All values below are estimates from a machine-learned model of what the named method would give, not calculations or measurements. Some random noise has been added.

Within the surrogate HSE06 approximation, the defect binding energy (pair and separate parts all uncharged, positive means bound) for the nearest-neighbour configuration of Be on the In sublattice and a single Cl interstitial in InP (F-43m) takes the value 1.2 eV.
Surrogate r2SCAN puts the segregation energy (best interface site versus semiconductor bulk, negative values favour pile-up) for Pt at an interstitial site sitting between the Re film and the Ge(110) surface (remark: an idealized interface) at -2.6 eV.
In the case of 4H-SiC containing one P atom in place of a host C atom and Sn on the Si sublattice as nearest neighbours, the pair dissociation energy (energy needed to split the neutral pair into isolated neutral defects) from surrogate HSE06 is about 0.8 eV.
Estimated work of separation for an overlayer of Nb(110) on FeB-type HfSi(210) with 1.1e15 atoms/cm² of F at the buried interface (remark: not checked against measurements) (surrogate r2SCAN): about 0.5 J/m2.
The surrogate r2SCAN prediction for the segregation energy (minimum dopant energy over interface sites minus its energy within the semiconductor) of interstitial vanadium at the plane of contact between amorphous Hf0.7Al0.3O1.59N0.18 and SiGe(001) (remark: an idealized interface; a learned potential made the glass) is -0.8 eV.
